Estimates, from a fitted model

# ML-estimated bulk modulus [GPa]; ML-estimated average atomic volume [Å³]; ML-estimated Debye characteristic temperature [kelvins]; ML-estimated modulus of elasticity [gigapascals]; ML-estimated melting point T_m [kelvin]
Hf2NbAl3Rh6, 210 15.03 340 231 2048
K2La2Zr2S3O17, 68 14.13 380 85 1571
Na2CdSi, 30 25.0 250 38.9 870
Ge2O2Pr, 90 17.10 330 108 1487
MnPt2.7Pd0.3, 220 14.79 280 225 1852
SmGaO3, 190 11.34 510 232 2025
Ni1.05Te0.95Cl0.05 (P21/m, #11), 68 19.11 240 78 1229
La3AuS6, 71 23.8 260 81 1632
NaFeSb, 43 21.9 240 58 1116
Pd2W3N, 350 13.29 360 336 1966
V0.55Cr0.45, 190 12.86 470 177 1981
Hg4Cu, 45 21.2 100 30.9 455
P3H5O10, 22 10.70 370 37.0 474
NbC0.2892B0.6748, 280 11.41 690 477 2942
Cu1.88Ni0.12O, 120 12.63 200 31.6 1463
NaNb(SiO3)2, 110 11.72 540 142 1634